Estimated by a model fitted to DFT

O-vacancy-assisted migration of O-site Te in tetragonal zirconia (space group #137) (net charge 0) was studied in estimated r2SCAN, where its migration barrier equals 3.15 eV. C-vacancy-assisted migration of C-site Nb in 3C-silicon carbide (space group #216) (net charge 0) was studied in surrogate r2SCAN, where its migration barrier equals 5.29 eV. Mn migration by the interstitial mechanism in Ge (space group Fd-3m) (diamond-cubic, charge +2) was studied in ML-estimated r2SCAN, where its migration barrier equals 0.48 eV.